Machine-learning estimates, not calculations

Within ML-estimated HSE06, Cl$_{\mathrm{N}}$–S$_{\mathrm{N}}$ in w-aluminum nitride (remark: shallow levels aren't counted) is found to have a transition level ε(3+/2+) measured from the VBM of 4.2 eV. Within surrogate HSE06, Ag$_{\mathrm{i}}$ migration in polar orthorhombic hafnia [No. 29] (doubly positive) is found to have a migration barrier of 1.72 eV.